Sr0.5Pb0.5TiO3/Sr0.5Ca0.5ZrO3 heterojunction (substrate: LaScO3(001)) | an ML model of a dielectric-dependent hybrid + SOC (remark: this method failed a lab check) | electron barrier from the first layer into the second: 1.90 eV
amorphous Ir47Y29Sc17La7 oxide | ML-DFT (r2SCAN) (remark: a learned potential made the glass) | static dielectric constant: 18.1
Ti4TaC4 (C2/m), (131) surface | ML-DFT (r2SCAN) | surface energy: 2.04 J/m²
amorphous Se-Si-S (30 at.% Si and 27 at.% S, balance Se) | ML-r2SCAN with HSE06's shift (remark: a learned potential made the glass; this method failed a lab check) | estimated Tauc gap: 2.76 eV